Estimates for ideal, clean interfaces

crystal; method; remark; result
Fm-3m RbI(100) on Ia-3 Lu2O3(100); estimated r2SCAN+rVV10; -; ideal work of separation (W_sep) 0.7 J/m²
film of Pt3Ge2 (100) (Pnma) on Fe (110) (Im-3m); estimated r2SCAN+rVV10; -; ideal work of separation (W_sep) 3.7 J/m²
film of Mo2N (001) (I4_1/amd) on CaBr2 (100) (Pnnm); estimated r2SCAN+rVV10; this method failed a lab check: work of separation; ideal work of separation (W_sep) 0.6 J/m²
Zn (0001) coating on LaInO3 (100) (orthorhombic perovskite structure); estimated r2SCAN+rVV10; this method failed a lab check: a work of adhesion's change between two substrates; separation work 1.1 J/m²
Cd (0001) coating on MoSi2 (001) (molybdenum disilicide structure); estimated r2SCAN+rVV10; this method has passed no lab check, and failed one on pairs that react; separation work 1.5 J/m²
film of Ti (10-10) (P6_3/mmc) on Ca3PN (110) (Pm-3m); estimated r2SCAN+rVV10; this method failed a lab check: work of separation; ideal work of separation (W_sep) 1.9 J/m²
film of OsAl2 (001) (I4/mmm) on BaBr2 (100) (Pnma); estimated r2SCAN+rVV10; -; ideal work of separation (W_sep) 0.5 J/m²
film of YbIn (110) (Pm-3m) on Ca2Ge (011) (Pnma); estimated r2SCAN+rVV10; this method failed a lab check: work of separation; ideal work of separation (W_sep) 1.3 J/m²
film of Mn2Au (001) (I4/mmm) on PrOI (001) (P4/nmm); estimated r2SCAN+rVV10; this method failed a lab check: work of separation; ideal work of separation (W_sep) 0.4 J/m²
film of AgCu2PS4 (010) (Pmn2_1) on GeSe (100) (Pnma); estimated r2SCAN+rVV10; -; ideal work of separation (W_sep) 0.3 J/m²
Fm-3m ThN(100) on Fm-3m InTe(111); estimated r2SCAN+rVV10; -; ideal work of separation (W_sep) 1.7 J/m²
film of PrMg (100) (Pm-3m) on GaP (110) (F-43m); estimated r2SCAN+rVV10; this method failed a lab check: work of separation; ideal work of separation (W_sep) 2.2 J/m²